# Output of a DFT surrogate for known or invented materials (not calculations)

Ti4Ir3 (P-1, #2) was studied in ML-DFT (r2SCAN), where its G-modulus equals 79 GPa.
Within ML-DFT (r2SCAN), YWN3 (Pmc2_1, #26) (remark: without LO-TO splitting) is found to have a maximum zone-center phonon frequency (no LO-TO splitting) of 980 1/cm.
CrGa3(10-12) surface (P6_3/mmc, #194) was studied in ML-r2SCAN+rVV10, where its electron work function equals 4.4 eV.
Within ML-DFT (r2SCAN), NbMnB4(001) surface (Immm, #71) is found to have a surface energy of 2.2 J/m2.
K3Ho(PO4)2 (P21/m) was studied in ML-DFT (r2SCAN) (remark: 4f levels left out), where its estimated bandgap energy equals 6.0 eV.
Ca3Ta6Si4O26 (P-62m, #189) was studied in ML-DFT (r2SCAN), where its clamped-ion dielectric permittivity ε(∞) equals 3.8.
Within ML-r2SCAN+rVV10 with HSE06 band edges, Li on Mg's site in Mg3ZnSe4 (P-43m) (remark: further charges may be stable) is found to have an E(0/1-) - E_VBM of 1.0 eV.
Within ML-hybrid DFT (HSE06), BaGd2HgO5(100) surface (P4/mbm, #127) (from the bulk band edges) is found to have an ionization potential of 4.9 eV.
AlCd4Ga3Te4AsP3(1110) surface (I-4m2, #119) was studied in ML-r2SCAN+rVV10, where its ionization potential equals 5.4 eV.
Sb9Si10Te72Se9 glass was studied in an ML model of a learned potential, where its mass density equals 5.3 g/cc.
Within ML-HSE06+SOC, In0.625Al0.375As0.75Sb0.25/In0.1875Al0.5625Ga0.25As0.5625Sb0.4375 grown on GaSb(001) (remark: this method failed a lab check) is found to have a CBM of In0.1875Al0.5625Ga0.25As0.5625Sb0.4375 relative to In0.625Al0.375As0.75Sb0.25 of 0.4 eV.
Within ML-DFT (r2SCAN), La2CuGe (P4/mmm, #123) is found to have an E_f of -0.5 eV atom⁻¹.